{"formula": "ZrTiPd14", "sg": "P4/mmm", "case": "Pd migration by the vacancy mechanism, path: the easiest", "xc": "ML-r2SCAN on a learned potential's paths", "migration energy barrier [eV]": 0.91}
{"formula": "IrMgLiH6", "sg": "F-43m", "case": "vacancy-mediated lithium self-diffusion, ion charge: 2, path: the easiest", "xc": "ML-HSE06 on a learned potential's paths", "migration energy barrier [eV]": 1.04}